Properties predicted by machine learning (not first-principles results).

## Cs2Th2AgBSe7 (#148)
ML-r2SCAN+rVV10 results
electron band mass: 1.76 m_0

## cobaltkieserite (CoSO4·H2O)
ML-r2SCAN+U+rVV10 results
electron band mass: 34 m_0